Estimated by a model fitted to DFT

Calculations on Mn on the Ga site paired with Ag on the Ga site (Mn(Ga)–Ag(Ga)) in cubic gallium monoarsenide with ML-estimated HSE06 hybrid DFT (remark: shallow levels aren't counted) yield a transition level above valence band (-2/-3) of 1.11 eV. With surrogate HSE06 hybrid DFT, we obtain for Ge on La's site next to Na on Al's site in rhombohedral LaAlO3 [R-3c] a binding energy (positive if they attract) (Fermi level at mid-gap) of 1.04 eV. With ML-estimated HSE06 hybrid DFT, we obtain for Ti on the W site paired with As on the W site (Ti(W)–As(W)) in 2H-tungsten(IV) selenide a binding energy (positive if they attract) (between neutral defects) of 0.42 eV. With surrogate HSE06 hybrid DFT, we obtain for Lu on the Hf site paired with Lu on the Hf site (Lu(Hf)–Lu(Hf)) in o-hafnium(IV) oxide [Pca2_1, #29] a binding energy (positive if they attract) (Lu_Hf(0) + Lu_Hf(+1) → Lu_Hf–Lu_Hf(+1)) of 0.75 eV. Calculations on S on the O site paired with Li on the Y site (S(O)–Li(Y)) in cubic yttrium sesquioxide with ML-predicted HSE06 hybrid DFT (remark: shallow levels aren't counted) yield a transition level above valence band (+2/0) of 2.04 eV. With estimated HSE06 hybrid DFT, we obtain for a Co interstitial paired with a Bi substitutional (Co(i)–Bi(Si)) in diamond cubic elemental silicon [Fd-3m, #227] a binding energy (positive if they attract) (Bi_Si(+1) + Co_i(+1) → Bi_Si–Co_i(+2)) of -0.42 eV. With ML-predicted HSE06 hybrid DFT, we obtain for Li on Al's site next to Zn on Al's site in alpha-Al2O3 [R-3c] (remark: shallow levels aren't counted) a transition level below conduction band (-1/-2) of 6.46 eV. Calculations on Sn on the Zn site paired with Sc on the Zn site (Sn(Zn)–Sc(Zn)) in indium gallium zinc oxide [P2/m, #10] (ordered alloy) with ML-HSE06 hybrid DFT yield a binding energy (positive if they attract) (between neutral defects) of -0.12 eV. With ML-HSE06 hybrid DFT, we obtain for a Cr interstitial paired with Br on the Sb site (Cr(i)–Br(Sb)) in zinc-blende gallium(III) antimonide [F-43m, #216] (remark: shallow levels aren't counted) a transition level above valence band (+1/0) of 0.36 eV. Calculations on Zn hopping between interstitial positions in trisilicon tetranitride [P6_3/m, #176] (β-phase, 2+ charge state) with ML-predicted r2SCAN meta-GGA yield a migration barrier of 0.07 eV. Calculations on Mn hopping between interstitial positions in titanium(IV) oxide [P4_2/mnm, #136] (rutile, 2+ charge state) with ML-predicted r2SCAN meta-GGA yield a migration barrier of 1.14 eV. With ML-estimated HSE06 hybrid DFT, we obtain for Mo on the W site paired with Be on the W site (Mo(W)–Be(W)) in tungstenite (tungsten(IV) sulfide) [P6_3/mmc, #194] a binding energy (positive if they attract) (Be_W(0) + Mo_W(0) → Be_W–Mo_W(0)) of 0.03 eV. With ML-estimated HSE06 hybrid DFT, we obtain for a Mg monovacancy paired with Sb on the Mg site (V(Mg)–Sb(Mg)) in B1 magnesium monoxide a binding energy (positive if they attract) (Sb_Mg(+3) + v_Mg(-2) → Sb_Mg–v_Mg(+1)) of 2.73 eV. With ML-HSE06 hybrid DFT, we obtain for C on Cu's site next to Ti on Cu's site in Cu2O [Pn-3m] (remark: shallow levels aren't counted) a transition level above valence band (+1/0) of 1.05 eV. With ML-estimated HSE06 hybrid DFT, we obtain for Be hopping between interstitial positions in scandium sesquioxide [Ia-3, #206] (bixbyite, 2+ charge state) a migration barrier of 1.82 eV. With ML-predicted HSE06 hybrid DFT, we obtain for Y on Zn's site next to interstitial Li in ZnTe [F-43m] a binding energy (positive if they attract) (Fermi level at the conduction band's bottom) of 0.61 eV. With ML-estimated r2SCAN meta-GGA, we obtain for vacancy-assisted diffusion of substitutional Ga on In sites in diindium trioxide [Ia-3, #206] (bixbyite, 3- charge state) a migration barrier of 2.13 eV. Calculations on C on Al's site next to O on N's site in wurtzite AlN [P63mc] with surrogate HSE06 hybrid DFT yield a binding energy (positive if they attract) (between neutral defects) of 3.43 eV. Calculations on a La substitutional paired with an Al substitutional (La(C)–Al(C)) in cubic diamond (carbon) with ML-estimated HSE06 hybrid DFT (remark: shallow levels aren't counted) yield a transition level above valence band (0/-1) of 4.01 eV. Calculations on Ga on Ge's site next to Zn on Ge's site in diamond-cubic Ge [Fd-3m] with surrogate HSE06 hybrid DFT yield a binding energy (positive if they attract) (between neutral defects) of -0.11 eV. With ML-estimated HSE06 hybrid DFT, we obtain for Ba on Mo's site next to interstitial O in 2H-MoS2 [P63/mmc] a binding energy (positive if they attract) (Ba_Mo(0) + O_i(0) → Ba_Mo–O_i(0)) of 0.74 eV. Calculations on the Si self-interstitial paired with a F interstitial (Si(i)–F(i)) in 4H-carborundum with ML-predicted HSE06 hybrid DFT yield a binding energy (positive if they attract) (between neutral defects) of 3.61 eV. Calculations on a F interstitial paired with Mg on the Si site (F(i)–Mg(Si)) in zircon-type hafnium(IV) silicate with surrogate HSE06 hybrid DFT yield a binding energy (positive if they attract) (Mg_Si(0) + F_i(0) → Mg_Si–F_i(0)) of 1.7 eV. Calculations on P on the O site paired with Mg on the Ge site (P(O)–Mg(Ge)) in α-quartz germanium(IV) oxide [P3_121, #152] with surrogate HSE06 hybrid DFT yield a binding energy (positive if they attract) (between neutral defects) of 3.75 eV. With ML-predicted HSE06 hybrid DFT, we obtain for Te on the As site paired with Ga on the Al site (Te(As)–Ga(Al)) in zinc-blende aluminium arsenide [F-43m, #216] a binding energy (positive if they attract) (Fermi level at mid-gap) of 0.08 eV. With estimated r2SCAN meta-GGA, we obtain for Zr hopping between interstitial positions in gallium monophosphide [F-43m, #216] (zinc-blende, 4+ charge state) a migration barrier of 2.28 eV. With ML-predicted HSE06 hybrid DFT, we obtain for a Li interstitial paired with P on the O site (Li(i)–P(O)) in monoclinic gallium sesquioxide a binding energy (positive if they attract) (P_O(+3) + Li_i(+1) → P_O–Li_i(+4)) of -0.73 eV. Calculations on a Fe interstitial paired with Sc on the Si site (Fe(i)–Sc(Si)) in zinc-blende Si0.5Ge0.5 (ordered alloy) with estimated HSE06 hybrid DFT (remark: shallow levels aren't counted) yield a transition level below conduction band (+1/0) of 1.08 eV. Calculations on H migration by the vacancy mechanism in CoSi2 [Fm-3m] (fluorite-type, on Si's site, paired with a vacancy of Si) with estimated r2SCAN meta-GGA yield a migration barrier of 1.21 eV. With surrogate HSE06 hybrid DFT, we obtain for a K interstitial paired with Hf on the Zr site (K(i)–Hf(Zr)) in monoclinic zirconium(IV) oxide [P2_1/c, #14] (remark: shallow levels aren't counted) a transition level above valence band (+1/-1) of 5.09 eV. Calculations on N on the O site paired with Ga on the O site (N(O)–Ga(O)) in bromellite (beryllium monoxide) with ML-predicted HSE06 hybrid DFT (remark: shallow levels aren't counted) yield a transition level above valence band (-1/-2) of 5.25 eV. With ML-predicted HSE06 hybrid DFT, we obtain for La on the Hf site paired with Ba on the Hf site (La(Hf)–Ba(Hf)) in ordered Hf0.5Zr0.5O2 [Pc, #7] (ordered alloy) a binding energy (positive if they attract) (Ba_Hf(+1) + La_Hf(0) → Ba_Hf–La_Hf(+1)) of 0.2 eV.